Machine-learning estimates, not calculations

Q: What does surrogate r2SCAN+rVV10 give for Fm-3m InTe(100) on I41/amd WB(001)?
A: The separation work is 1.5 J/m^2.

Q: What does surrogate r2SCAN+rVV10 give for Y (0001) deposited on FeB-type TiSi (110) (remark: this method has passed no lab check, and failed one on pairs that react)?
A: The ideal work of separation (W_sep) is 2.6 J/m^2.

Task: estimate the surrogate r2SCAN+rVV10 result for Fd-3m HfW2 (111) with a Pm-3m PrHg (111) overlayer.
Answer: separation work 3.7 J/m^2

Task: estimate the surrogate r2SCAN+rVV10 result for P6/mmm LaGa2 (0001) with a Pm-3m NbRh3 (111) overlayer.
Answer: separation work 3.8 J/m^2

Task: estimate the surrogate r2SCAN+rVV10 result for F-43m BAs (100) with a P2/c MgWO4 (010) overlayer.
Answer: separation work 1 J/m^2

Task: estimate the surrogate r2SCAN+rVV10 result for In (101) deposited on Li-terminated γ-LiAlO2-type LiAlO2 (101) (remark: this method failed a lab check: a work of adhesion's change between two substrates).
Answer: ideal work of separation (W_sep) 0.5 J/m^2

Q: What does surrogate r2SCAN+rVV10 give for Fm-3m Co2FeAl (111) with a R-3m Bi (01-12) overlayer?
A: The separation work is 2.6 J/m^2.

Q: What does surrogate r2SCAN+rVV10 give for Pm-3m YAg(110) on Im-3m Na(110)?
A: The separation work is 0.9 J/m^2.

Task: estimate the surrogate r2SCAN+rVV10 result for Pm-3m LaZn (100) with a Pm-3m RuAl (100) overlayer.
Answer: separation work 4.5 J/m^2

Task: estimate the surrogate r2SCAN+rVV10 result for Pm-3m PdCu3(100) on R-3 MnTiO3(0001) (remark: this method failed a lab check: work of separation).
Answer: separation work 1.4 J/m^2

Q: What does surrogate r2SCAN+rVV10 give for Ca (001) deposited on Ga2O3 (11−20) (corundum type) (remark: this method failed a lab check: a work of adhesion's change between two substrates)?
A: The ideal work of separation (W_sep) is 2.5 J/m^2.

Task: estimate the surrogate r2SCAN+rVV10 result for Pm-3m LaMg (110) with an I-42m V3S (110) overlayer.
Answer: separation work 2.2 J/m^2

Q: What does surrogate r2SCAN+rVV10 give for P63/mmc Zr3Al3C5 (0001) with an I4/mmm MoSi2 (110) overlayer?
A: The separation work is 2.8 J/m^2.

Task: estimate the surrogate r2SCAN+rVV10 result for Cmcm YGe3(010) on P63/mmc NiSb(10-10).
Answer: separation work 2.2 J/m^2

Task: estimate the surrogate r2SCAN+rVV10 result for Pnnm NiSb2 (010) with an I4/mcm Hf2Ge (211) overlayer.
Answer: separation work 2.1 J/m^2

Task: estimate the surrogate r2SCAN+rVV10 result for P6/mmm YSi2 (10-11) with a P4/mbm Hf3Si2 (100) overlayer.
Answer: separation work 2.7 J/m^2

Q: What does surrogate r2SCAN+rVV10 give for Pmmn Cu3Al(100) on R32 Ni3S2(01-12)?
A: The separation work is 2.4 J/m^2.

Task: estimate the surrogate r2SCAN+rVV10 result for Pnnm NiSb2 (010) with a Pnma Ru2Si (001) overlayer.
Answer: separation work 2.9 J/m^2

Task: estimate the surrogate r2SCAN+rVV10 result for I41/amd LuVO4(100) on Fm-3m HfO2(111).
Answer: separation work 1.3 J/m^2

Q: What does surrogate r2SCAN+rVV10 give for Cmcm CaAg (010) with a Pm-3m YAg (110) overlayer?
A: The separation work is 1.4 J/m^2.

Task: estimate the surrogate r2SCAN+rVV10 result for I4/mmm Sm2O2Te (103) with a C2/c MgGeO3 (110) overlayer.
Answer: separation work 1.1 J/m^2

Q: What does surrogate r2SCAN+rVV10 give for Pm-3m ScPd3(111) on Fm-3m Pt(111)?
A: The separation work is 4.3 J/m^2.

Q: What does surrogate r2SCAN+rVV10 give for R-3m AgScO2 (01-12) with a Fm-3m YH2 (111) overlayer (remark: this method failed a lab check: work of separation)?
A: The separation work is 1.4 J/m^2.

Q: What does surrogate r2SCAN+rVV10 give for I4/mmm HfH2(112) on P-3m1 La2O3(0001) (remark: this method failed a lab check: work of separation)?
A: The separation work is 1.7 J/m^2.